Estimates, from a fitted model

Columns: ML-estimated volume per atom [Å³]; ML-estimated room-temperature thermal conductivity [W/m·K]; ML-estimated melting point [K]; ML-estimated Young's modulus [GPa]
CdTe2O6F2: 13.43 2.6 870 80
CrGePt2: 14.78 9 1300 104
NaBeDyO3: 12.05 2.9 1800 140
SrGaScO4: 13.42 3.0 1900 154
Y2Ni3Sb5: 20.7 15 1500 106
Au2Fe: 15.63 35 1300 115
Gd2.9Pb0.1Fe5O12: 12.12 4.1 1800 179
Ce3B2C4: 14.69 6.7 2100 152
Mo0.93Nb0.07S2: 17.69 47 1500 95
PH9Cl: 12.11 2.0 170 9.2
BTe9Br4N2Cl3F2 (P21/c): 28.4 0.59 500 18.3
Ag2Se5: 24.1 0.51 630 30.9
Cs2Ge3BaTe8: 38.5 0.44 880 19.8
YIO: 24.0 3.5 1700 57
CeB: 18.12 17 1800 121
K3Tl2Cl9: 28.9 0.75 610 16.1
Li2Si3NiS8: 19.85 2.0 1100 47.0
La4Ga5Cl2: 24.4 10 1400 90
SnSC3H9F4: 11.14 1.1 310 12.3
LiCa2Nb3O10: 12.48 1.6 1700 148
KBrO: 25.2 1.0 580 20.1
Cs2Be2Fe2Si3O11 (Imma): 13.90 2.4 1600 107
Hg3S2IBr: 28.8 0.31 730 25.6
Rb3Er2I9 (P6_3/mmc): 43.9 0.48 930 16.3
ILi2NO3: 15.24 1.2 650 30.8
NaLaGa4S8: 22.2 1.0 1300 57
Ga6I11: 39.7 1.4 590 17.0
MgV2H2O7: 11.71 2.6 930 73
CeInCu4: 16.36 2.0 1200 117
K2S2HClO7: 15.74 1.1 660 26.7
Na1.8Tl0.2Sn2C3O6F3: 14.94 1.5 700 31.6
Tl2CoS1.6Te0.4O14H12: 11.03 0.8 580 27.9